Machine-learning estimates, not calculations

[ML-predicted HSE06] Si, gold–copper defect pair (Au_Si–Cuᵢ): association energy (Au_Si⁰ + Cuᵢ⁺¹ → (Au_Si-Cuᵢ)⁺¹, > 0 is attractive) = 0.5 eV
[ML-predicted HSE06] sinoite (Si₂N₂O), aluminum–iron defect pair (Al_Si–Fe_Si): association energy (Fermi level in the middle of the gap, > 0 is attractive) = -0.65 eV
[ML-estimated r2SCAN] W, migration of the As_W–V_W pair: migration barrier = 2.08 eV
[ML-HSE06] alpha-quartz SiO₂, zinc–chromium defect pair (Zn_Si–Crᵢ): association energy (Zn_Si⁻² + Crᵢ⁰ → (Zn_Si-Crᵢ)⁻², > 0 is attractive) = 0.76 eV
[ML-HSE06] c-In₂O₃, silicon–indium defect pair (Si_O–Inᵢ) (remark: shallow levels aren't counted): transition level (+7/+5) above E_v = 1.09 eV
[ML-HSE06] monoclinic HfO₂, lithium–rhenium defect pair (Li_Hf–Re_Hf) (remark: shallow levels aren't counted): triple acceptor level (-2/-3) above E_v = 4.45 eV
[ML-predicted r2SCAN] CdTe, carbon interstitial migration, 4+ charge state: migration barrier = 1.21 eV
[ML-estimated HSE06] cubic ZnS, gallium–tungsten defect pair (Ga_Zn–W_Zn): association energy (Ga_Zn⁺¹ + W_Zn⁺¹ → (Ga_Zn-W_Zn)⁺², > 0 is attractive) = -0.27 eV
[ML-estimated HSE06] GaAs, tantalum–tellurium defect pair (Ta_Ga–Te_As) (remark: shallow levels aren't counted): double donor level (+2/+1) above E_v = 0.4 eV
[ML-HSE06] 4H-SiC in P6₃mc, fluorine–sulfur defect pair (F_C–S_C): association energy (Fermi level at the conduction band minimum, > 0 is attractive) = 1.66 eV
[estimated HSE06] ordered Hf₀.₅Zr₀.₅O₂ in Pc, silver–titanium defect pair (Ag_Zr–Ti_Hf), an ordered alloy: association energy (Fermi level at the host's own trapped hole's level, > 0 is attractive) = 0.16 eV
[ML-predicted r2SCAN] InP, argon interstitial migration, 2+ charge state: migration barrier = 1.35 eV
[ML-HSE06] h-BN in P63/mmc, Ta on B's site next to Y on B's site: association energy (Fermi level in the middle of the gap, > 0 is attractive) = 0.97 eV
[ML-estimated HSE06] β-Ga₂O₃ in C2/m, arsenic–gallium defect pair (As_Ga–Gaᵢ): association energy (neutral defects, > 0 is attractive) = 1.04 eV
[ML-estimated r2SCAN] MgO, copper interstitial migration, neutral charge state: migration barrier = 0.3 eV
[ML-HSE06] m-ZrO₂, silicon–tungsten defect pair (Si_O–W_Zr): association energy (Si_O⁰ + W_Zr⁺² → (Si_O-W_Zr)⁺², > 0 is attractive) = 1.55 eV